Estimated by a model fitted to DFT

ML-DFT-HSE06 run on 4H-SiC, B replacing Si adjacent to Mg replacing Si finished: binding energy (positive if they attract) (Fermi level at mid-gap) = -0.44 eV